Estimates for ideal, clean interfaces

Crystal; Method; Remark; Separation work [J/m²]
P4/mmm TaRu(101) on F-43m YNiSb(100); ML-r²SCAN+rVV10; this method failed a lab check: work of separation; 2.9
P63/mmc Tl(10-10) on Fm-3m Pt(100); ML-r²SCAN+rVV10; -; 3